Values estimated by a neural network for possibly hypothetical materials

ML-r2SCAN predicts that MgBeSe₂ in Pna2₁, no. 33 has an elastic tensor component C66 of 28 GPa.
ML-r2SCAN gives Sr₃VO₆ in P2₁/c, no. 14 an elastic tensor component C66 of 43 GPa.
ML-r2SCAN predicts that Zr₂Ru₃B₅ in C2, no. 5 has an elastic tensor component C66 of 140 GPa.
ML-r2SCAN predicts that Pt₆MnAu in P4/mmm, no. 123 has an elastic tensor component C66 of 94 GPa.
ML-r2SCAN gives Cu₃GeSe₂S₂ in P4/nmm, no. 129 an elastic tensor component C66 of 30 GPa.
ML-r2SCAN gives La₂Pd₄AuGa₃ in P4̄m2, no. 115 an elastic tensor component C66 of 10 GPa.
ML-r2SCAN gives Tb₈Co₇NiGe₄ in Immm, no. 71 an elastic tensor component C66 of 56 GPa.
ML-r2SCAN+U predicts that NiTi₂O₅ in Cmcm, no. 63 has an elastic tensor component C66 of 57 GPa.
ML-r2SCAN predicts that Zr3Co4Si4 in Immm has an elastic tensor component C66 of 144 GPa.
ML-r2SCAN gives YNiZn4Ga in P4/mmm an elastic tensor component C66 of 36 GPa.
ML-r2SCAN predicts that Sc2Co4ZnPt in P4/mmm has an elastic tensor component C66 of 59 GPa.
ML-r2SCAN predicts that ZrNi₂H₃ in Cmce, no. 64 has an elastic tensor component C66 of 64 GPa.